Estimates for ideal, clean interfaces

When P63/m Nb3S4(11-20) on P-421m BaS3(101) is calculated with ML-estimated r²SCAN+rVV10 (remark: this method failed a lab check: work of separation), the interface separation energy is 0.5 J m⁻².

When Cmcm YGe3(010) on F-43m ZnTe(100) is calculated with ML-estimated r²SCAN+rVV10 (remark: this method failed a lab check: work of separation), the interface separation energy is 1.6 J m⁻².

We ran ML-estimated r²SCAN+rVV10 on NiSi (001) grown on Rb2O (100) (remark: this method failed a lab check: work of separation) and found that its interface separation energy is 0.7 J m⁻².

We ran ML-estimated r²SCAN+rVV10 on Pm-3m NbRh3(111) on I4/mmm ZrAl3(001) and found that its interface separation energy is 4.6 J m⁻².

We ran ML-estimated r²SCAN+rVV10 on Ti5Si3 (0001) grown on BaF2 (111) (remark: this method failed a lab check: work of separation) and found that its interface separation energy is 1.4 J m⁻².

When NbGa3 (101) grown on Nb5Ge3 (110) is calculated with ML-estimated r²SCAN+rVV10, the interface separation energy is 3.9 J m⁻².

We ran ML-estimated r²SCAN+rVV10 on ThGe (100) grown on ZrOS (100) (remark: this method failed a lab check: work of separation) and found that its interface separation energy is 1.4 J m⁻².

When CoPt (001) grown on MnSb (10-11) is calculated with ML-estimated r²SCAN+rVV10, the interface separation energy is 3.5 J m⁻².

We ran ML-estimated r²SCAN+rVV10 on YPd3 (100) grown on GaGeTe (0001) (remark: this method failed a lab check: work of separation) and found that its interface separation energy is 1.2 J m⁻².

We ran ML-estimated r²SCAN+rVV10 on In (101) grown on Be (0001) and found that its interface separation energy is 1.4 J m⁻².

When F-43m GaSb(110) on Pnnm OsSb2(010) is calculated with ML-estimated r²SCAN+rVV10, the interface separation energy is 1.4 J m⁻².

When Zn (0001) grown on PtAl (111) is calculated with ML-estimated r²SCAN+rVV10, the interface separation energy is 2.8 J m⁻².

When the interface between Mg (0001) and Sc2Si2O7 (110) (thortveitite structure) is calculated with ML-estimated r²SCAN+rVV10 (remark: this method failed a lab check: a work of adhesion's change between two substrates), the work of interfacial separation per unit area is 0.6 J m⁻².

When Fm-3m TaN(100) on F-43m ScPdSb(100) is calculated with ML-estimated r²SCAN+rVV10 (remark: this method failed a lab check: work of separation), the interface separation energy is 1.7 J m⁻².

We ran ML-estimated r²SCAN+rVV10 on P4/mmm TiAl(101) on R-3c Ni3C(11-23) and found that its interface separation energy is 4.5 J m⁻².

We ran ML-estimated r²SCAN+rVV10 on Mo3Al2C (110) grown on ScAlO3 (100) (remark: this method failed a lab check: work of separation) and found that its interface separation energy is 2 J m⁻².

When the interface between Fe (110) and VN (110) (rock salt structure) is calculated with ML-estimated r²SCAN+rVV10 (remark: this method has passed no lab check, and failed one on pairs that react), the work of interfacial separation per unit area is 4.2 J m⁻².

We ran ML-estimated r²SCAN+rVV10 on P63/mmc Ti2GaN(0001) on I4/mmm TiAl3(001) and found that its interface separation energy is 4.5 J m⁻².

We ran ML-estimated r²SCAN+rVV10 on β-Co (100) grown on ThNi2 (10-10) and found that its interface separation energy is 4.6 J m⁻².

When the interface between Pb (001) and CoSi (110) (FeSi structure) is calculated with ML-estimated r²SCAN+rVV10 (remark: this method has passed no lab check, and failed one on pairs that react), the work of interfacial separation per unit area is 1.3 J m⁻².

We ran ML-estimated r²SCAN+rVV10 on rhombohedral Al2O3 (01-12) grown on Na2Te (110) and found that its interface separation energy is 0.5 J m⁻².

We ran ML-estimated r²SCAN+rVV10 on Fm-3m Co(111) on I4/mcm Ta2Si(211) and found that its interface separation energy is 4.5 J m⁻².

When P4/mmm FePt(001) on P4/nmm BiOBr(001) is calculated with ML-estimated r²SCAN+rVV10 (remark: this method failed a lab check: work of separation), the interface separation energy is 0.8 J m⁻².

We ran ML-estimated r²SCAN+rVV10 on BaCu2O2 (101) grown on CuCrO2 (1-102) and found that its interface separation energy is 1.1 J m⁻².